Estimates, from a fitted model

For each compound: ML-estimated modulus of compression [GPa]; ML-estimated thermal conductivity [W/m·K]
W₂Ge 273 10.1
K₂AgGa₀.₉₉Rh₀.₀₁F₆ 53 1.53
VCr₂Fe₂O₈ 170 4.43
AlV₂N 180 27.9
KPr₂Si₂Sb₁₂Ru₆ 101 2.47
Sr₀.₃Ca₀.₇O₁.₉₆₈ 92 2.45
ZrC₀.₉₆B₀.₀₄ 223 31.2
Fe(PS2)2 30.3 3.46
EuMn₀.₂₄Ga₀.₇₆O₃ 174 4.14
Mn0.6Nb0.4B4 242 31.4
V0.83Cr0.17 165 35.4
F₂ 4.01 2.33
PIr 238 17.7
P4/mmm Sr2CuHgO4 87 2.73
MgC₄Au₂N₄ 19.8 2.72
Eu₂GeO₄ 85 3.02
In₂Se₂S₅ 27.0 1.48
NiAs1.9Si0.1 127 17.7
Sr1.62Mg0.987Fe0.01Mn0.002C2O5.381 82 3.09
cubic Sc₀.₂₁Zr₀.₃F₃.₇₉ (Pm3̄m) 15.0 1.72
monoclinic Al₆Si₅ (C2/c) 83 8.3
LaIn 48.7 13.2
Se₇Ru₂Yb₂ 73 1.85
BiHf4La4 57 1.77
Bi₁.₈Pd₀.₂Se₃ 38.6 0.75
SbO₂Cl 43.4 7.2
CsBaCr₃H₁₂ 20.8 1.71
RbSbO3 68 3.89
MgH2SeO5 47.9 2.73
MgFeSbF 70 2.84
P63mc La7S3 53 6.2
Rb₄In₂O₅ 46.0 1.63